Properties predicted by machine learning for real and hypothetical materials

ML-DFT-r2SCAN run on Hf3O5(O2) in P21/c, Hf_O–O_Hf double antisite, charge: 0 finished: site-exchange energy for two neighboring atoms = 10.0 eV
ML-DFT-r2SCAN run on Sr2ZnGe2OS6 in P-421m, Ge_Zn–Zn_Ge double antisite, charge: 0 finished: site-exchange energy for two neighboring atoms = 1.7 eV
ML-DFT-r2SCAN run on Nb6RuAl in Pm-3, Ru and Nb on each other's sites, charge: 0 finished: site-exchange energy for two neighboring atoms = 0.5 eV
ML-DFT-r2SCAN run on barium chromium uranium sulfide (Ba2CrUS6) in C2/m, Ba_U–U_Ba double antisite, charge: 0 finished: site-exchange energy for two neighboring atoms = 3.7 eV
ML-DFT-r2SCAN run on barium strontium yttrium oxide (BaSr2Y6O12) in P-1, Sr_Y–Y_Sr double antisite, charge: 0 finished: site-exchange energy for two neighboring atoms = 0.7 eV
ML-DFT-r2SCAN run on Hg5Sn2S7 in C2, Hg and Sn on each other's sites, charge: 0 finished: site-exchange energy for two neighboring atoms = 0.3 eV
ML-DFT-r2SCAN run on intermetallic Ti2Ga2NiIr in P2/c, Ga_Ir–Ir_Ga double antisite, charge: 0 finished: site-exchange energy for two neighboring atoms = 0.7 eV
ML-DFT-r2SCAN run on lanthanum lutetium oxide (LaLuO3) in R-3c, Lu_La–La_Lu double antisite, charge: 0 finished: site-exchange energy for two neighboring atoms = 2.0 eV